Surrogate-model predictions

cubic ScAl₃ (110) on rhombohedral CuFeO₂ (011̄2) by ML-predicted r2SCAN+rVV10 (remark: this method failed a lab check: work of separation) → work of separation (WoS) 1.87 J m-2